Zr8Ga12PtRh3 (Pmmn) by ML-DFT (r2SCAN) => plasma frequency 2.33 eV
amorphous Sc36.2Ta2.7O61.1 by ML-hybrid DFT (HSE06) (remark: a learned potential made the glass) => estimated gap with tail states 4.94 eV
Si(110) covered by BeCo, with Er segregated at the interface by ML-r²SCAN with HSE06 band edges (remark: this method failed a lab check; 4f levels left out) => electron barrier 0.33 eV
Pt3In gate on a-ZrO2 by ML-DFT (r2SCAN) (remark: a learned potential made the glass) => unrelaxed work of separation 1.22 J/m²
Mo2Ni15Pd (P-6m2) by ML-DFT (r2SCAN) => energy of formation 0.04 eV per atom
Al4Ga4As7P (P2/m), V(Al)[0] defect, Al-rich by ML-DFT (r2SCAN) => defect formation energy 4.32 eV
WIr3 on ZnO(000-1) by ML-r²SCAN with HSE06 band edges (remark: this method failed a lab check) => electron barrier 0.17 eV
P63mc ZnO(11-20) on an I4/mmm Bi2O2Se(103) substrate by ML-r²SCAN+rVV10 (remark: this method failed a lab check) => work of separation 1.06 J/m²
NaC3 (P-3m1) by ML-DFT (r2SCAN) (remark: without LO-TO splitting) => top optical phonon 1636 cm⁻¹
amorphous Al54Mo27Hf19 oxide by ML-r²SCAN+rVV10 (remark: a learned potential made the glass) => density 5.27 g/cm³
amorphous Ta17.8Bi15.1O67.1 by ML-r²SCAN+rVV10 (remark: a learned potential made the glass) => Young's modulus 68 GPa
InAlO3 (R-3), (0001) surface, from the bulk band edges by ML-hybrid DFT (HSE06) => ionization potential 6.88 eV
amorphous Si52Sr18Ta16Sc14 oxynitride with 31% N by ML-DFT (r2SCAN) (remark: a learned potential made the glass) => estimated gap with tail states 3.00 eV
amorphous SiAsTeSe (atomic ratio Si:As:Te:Se = 32:23:9:36) by ML-r²SCAN+rVV10 (remark: a learned potential made the glass) => Young's modulus 20.6 GPa
Mg2GeTe4 (I-4), temperature: 300 by ML-DFT (r2SCAN) => mean lattice thermal conductivity with one isotope of each element at 300 K by the Boltzmann equation in r2SCAN 3.23 W/(m K)
Ag3Sc(PO4)2 (C2/m) by ML-GW (G₀W₀@r²SCAN) => estimated band gap 4.03 eV